# Approximate values from a learned model for known or invented materials (not simulated directly)

When intermetallic SrAuIn₄ (space group No. 63) is calculated with ML-r2SCAN meta-GGA, the predicted VBM–CBM gap is 0.00 eV.
We ran ML-r2SCAN meta-GGA on intermetallic CaAgGa₃ (space group No. 63) and found that its plasma frequency ωp is 5.35 eV.
When Pnnm FeAs2(010) on C2/c BiVO4(010) is calculated with ML-r2SCAN+rVV10 with HSE06 band edges, the valence band discontinuity ΔEv (positive if higher in FeAs₂) is 1.73 eV.
When a dilute Ge solute in Au (space group Fm-3m) is calculated with ML-r2SCAN meta-GGA, the ΔH_sol (elemental solute reference) is 0.65 eV.
We ran ML-r2SCAN+rVV10 on amorphous Co73Hf15Ta12 oxide (remark: a learned potential made the glass) and found that its formation energy per atom is -2.28 eV atom⁻¹.
When InOs on top of a-HfO₂ is calculated with ML-r2SCAN meta-GGA (remark: a learned potential made the glass; this method failed a lab check), the effective work function is 3.95 eV.
When Pna2₁ cadmium diphosphide (100) on P-62m tantalum nitride (11-20) is calculated with ML-r2SCAN+rVV10 (remark: this method failed a lab check), the ideal work of separation is 0.95 J m⁻².
When amorphous C:H (38 at.% H, mass density 1.587 g cm⁻³) is calculated with ML-r2SCAN+rVV10 (remark: a learned potential made the glass), the E is 74 GPa.
We ran ML-r2SCAN+rVV10 on C₁₀H₂₂Cl₂CuN₂ (space group No. 5) and found that its valence-band hole effective mass is 20.6 m_0.
When intermetallic Ca₆ZnGa₁₈Hg₃ (space group No. 164) is calculated with ML-r2SCAN meta-GGA, the heat of formation is -0.34 eV atom⁻¹.
When Sr0.5Pb0.5Zr0.5Hf0.5O3/CaZr0.75Sn0.25O3 on KTa0.5Nb0.5O3(001) is calculated with an ML model of a dielectric-dependent hybrid + spin-orbit coupling (remark: this method failed a lab check), the conduction band discontinuity ΔEc (positive if higher in CaZr₀.₇₅Sn₀.₂₅O₃) is 1.17 eV.
We ran ML-r2SCAN+rVV10 on amorphous germanium-phosphorus-selenium (17 at.% Ge, 7 at.% P and 76 at.% Se) (remark: a learned potential made the glass) and found that its formation energy per atom is -0.08 eV atom⁻¹.
When amorphous Ta1O2.14N0.24 on monolayer WSe2 is calculated with ML-r2SCAN with hybrid band edges (remark: a learned potential made the glass; this method failed a lab check), the conduction-edge offset (Ta₁O₂.₁₄N₀.₂₄ relative to WSe₂) is 0.14 eV.
We ran ML-r2SCAN+rVV10 on P2₁/c Co₂Al₉(001) on P4/mmm iron platinum (001) (remark: this method failed a lab check) and found that its ideal work of separation is 4.69 J m⁻².
When zinc copper nickel oxide (Zn₂CuNiO₄) (space group No. 147) is calculated with ML-r2SCAN+U, the valence-band hole effective mass is 2.54 m_0.
When HfSn on ZnS(001) is calculated with ML-r2SCAN meta-GGA, the interfacial energy γ is -0.07 J m⁻².
We ran ML-DFT (PBEsol) on ZrAl₃Fe₄Cu₈B₂ (space group No. 10) and found that its compression modulus is 173 GPa.
When SrZr0.25Ti0.75O3/YGaO3 on LaScO3(001) is calculated with an ML model of a dielectric-dependent hybrid + spin-orbit coupling (remark: this method failed a lab check), the conduction band discontinuity ΔEc (positive if higher in YGaO₃) is 1.62 eV.
When a (10-11)-oriented surface of hafnium nickel fluoride (HfNiF) (space group No. 160) is calculated with ML-RPBE, the carbon adsorption energy calculated with the RPBE functional is 2.36 eV.
When amorphous Nb-doped Al₂O₃ (12 cation % Nb) is calculated with ML-r2SCAN+rVV10 (remark: a learned potential made the glass), the E is 154 GPa.
We ran ML-r2SCAN meta-GGA on intermetallic Zr₂NiAu (space group No. 38) and found that its plasma frequency ωp is 3.30 eV.
When intermetallic MgSn₂Pd₉ (space group No. 47) is calculated with ML-r2SCAN meta-GGA, the average linear thermal expansivity at T = 300 K is 13.7 ppm/°C.
We ran ML-r2SCAN meta-GGA on NiCu3Al4 (space group R-3m) and found that its modulus of rigidity is 65 GPa.
When Sc₄SiTeS₂ (space group No. 44) is calculated with ML-r2SCAN meta-GGA, the predicted VBM–CBM gap is 0.00 eV.
When U2O(SbO4)2 (space group Cmce) is calculated with ML-r2SCAN+U (remark: without LO-TO splitting), the ω_max(Γ) is 875 cm-1.
When Ni3AgAs3 (space group Fm-3m) is calculated with ML-r2SCAN+rVV10, the compression modulus is 135 GPa.
When manganese bismuth sulfide (MnBiS₄) (space group No. 10) is calculated with ML-HSE06 hybrid DFT, the predicted VBM–CBM gap is 0.00 eV.
We ran ML-r2SCAN on a learned potential's paths on migration of the oxygen vacancy in barium vanadium oxide (BaV₄O₆) (space group No. 123) (path: the easiest) and found that its activation barrier for hopping is 1.75 eV.
When strontium palladium oxide (Sr₃Pd₂O₅) (space group No. 71) is calculated with ML-HSE06 hybrid DFT, the predicted VBM–CBM gap is 1.74 eV.
We ran ML-r2SCAN meta-GGA on amorphous germanium-tellurium-selenium (32 at.% Ge, 7 at.% Te and 61 at.% Se) (remark: a learned potential made the glass) and found that its total dielectric constant (electronic + ionic) is 9.2.
We ran ML-r2SCAN meta-GGA on YCu4Al8 (space group I4/mmm) and found that its electron-phonon resistivity at 300 K is 13.0 uOhm cm.
When the (20-21) surface of Y2CrSr3 (space group P6/mmm) is calculated with ML-r2SCAN meta-GGA, the workfunction is 2.73 eV.